crystal	symmetry	system	method	remark	(0/-) CTL above the VBM [eV]
Ca2PtSnO6	P2_1/c	oxygen-site nitrogen	ML-hybrid DFT (HSE06)	further charges may be stable	1.82
Sn(IO3)4	P-1	tin-site gallium	ML-r²SCAN+rVV10 with HSE06 band edges	further charges may be stable	0.84